ML-r²SCAN+rVV10 with HSE06 band edges gives Fm-3m GeTe(110) on Ia-3 Dy2O3(110) (remark: 4f levels left out) a valence band lineup (GeTe measured from Dy2O3) of 3.51 eV.